According to ML-r2SCAN with HSE06 band edges, a Fe3Si contact on GaN (10-10) (remark: this method failed a lab check) has an n-type SBH of 0.95 eV.

At the ML-r2SCAN with HSE06 band edges level, a V contact on 3C-SiC (100) (remark: this method failed a lab check) shows an n-type SBH of 0.20 eV.

At the ML-r2SCAN with HSE06 band edges level, ScCu on β-Ga2O3(001) (remark: this method failed a lab check) shows an n-type SBH of -0.10 eV.

According to ML-r2SCAN with HSE06 band edges, ScPd on 3C-SiC(001) (remark: this method failed a lab check) has an n-type SBH of 0.44 eV.

According to ML-r2SCAN with HSE06 band edges, a Pt3Sn contact on 3C-SiC (100) (remark: this method failed a lab check) has an n-type SBH of 0.73 eV.

At the ML-r2SCAN with HSE06 band edges level, a Cr3Ge contact on diamond (110) (remark: this method failed a lab check) shows an n-type SBH of 4.12 eV.

According to ML-r2SCAN with HSE06 band edges, ZrAs on Si(111), with segregated As (remark: this method failed a lab check) has an n-type SBH of 0.22 eV.

According to ML-r2SCAN with HSE06 band edges, a LuSi contact on α-Ga2O3 (11-20) (remark: this method failed a lab check) has an n-type SBH of 0.17 eV.

At the ML-r2SCAN with HSE06 band edges level, a ZrGe2 contact on ZnO (000-1) (remark: this method failed a lab check) shows an n-type SBH of 0.38 eV.

According to ML-r2SCAN with HSE06 band edges, GdB6 on AlGaN2(000-1) (remark: this method failed a lab check; 4f levels left out) has an n-type SBH of 1.48 eV.

At the ML-r2SCAN with HSE06 band edges level, a Ni5Ga3 contact on H-terminated diamond (110) (remark: this method failed a lab check) shows an n-type SBH of 4.91 eV.

According to ML-r2SCAN with HSE06 band edges, a NbNi3 contact on N-terminated diamond (111) (remark: this method failed a lab check) has an n-type SBH of 1.32 eV.

According to ML-r2SCAN with HSE06 band edges, a ZrAg contact on N-terminated diamond (110) (remark: this method failed a lab check) has an n-type SBH of 2.59 eV.

At the ML-r2SCAN with HSE06 band edges level, a Fe contact on AlP (001) (remark: this method failed a lab check) shows an n-type SBH of 0.68 eV.

At the ML-r2SCAN with HSE06 band edges level, La3Se4 on Si(111), with segregated As (remark: this method failed a lab check) shows an n-type SBH of 0.24 eV.

According to ML-r2SCAN with HSE06 band edges, an IrO2 contact on H-terminated diamond (111) (remark: this method failed a lab check) has an n-type SBH of 4.88 eV.